CuCo2F8 (space group P21/c), Mg_Cu; ML-DD-RSH-CAM (remark: further charges may be stable); transition level above valence band (+1/0) 3.17 eV
ScIn3N4 (space group Cm), V_N; ML-HSE06 (remark: further charges may be stable); transition level above valence band (+1/0) 1.59 eV
Rb2NiTeO6 (space group P-3m1), I_Te; ML-r2SCAN with HSE06 band edges (remark: further charges may be stable); transition level above valence band (+1/0) 1.81 eV
Nb2Si8GeN15 (space group P-1), P_Si; ML-r2SCAN with HSE06 band edges (remark: further charges may be stable); transition level above valence band (+1/0) 1.59 eV
LiNbO2 (space group P63/mmc), Cl on O's site; ML-r2SCAN with HSE06 band edges (remark: further charges may be stable); transition level above valence band (+1/0) 1.63 eV
carbon dioxide (CO2) (space group Pbcn), Cu_i; ML-r2SCAN with HSE06 band edges (remark: further charges may be stable); transition level above valence band (+1/0) 6.10 eV
arsenopyrite-type rhodium diantimonide, H_i; ML-HSE06 (remark: further charges may be stable); transition level above valence band (+1/0) 0.14 eV
silicon monophosphide (SiP) (space group Cmc21), S_P; ML-DD-RSH-CAM (remark: further charges may be stable); transition level above valence band (+1/0) 1.56 eV